# Neural-network predictions for known or invented materials

With ML-HSEsol, we obtain for TlSn26Se27 [Fm-3m] an estimated energy gap of 0.00 eV.
With ML-HSE06, we obtain for Li3Nd3Cu7O13 [I212121] (remark: 4f levels left out) an estimated energy gap of 2.71 eV.
Calculations on monoclinic FeZrO3 [C2/m] with ML-HSE06 yield an estimated energy gap of 2.87 eV.
Calculations on orthorhombic MnInSi [Pnma] with ML-HSE06 yield an estimated energy gap of 0.00 eV.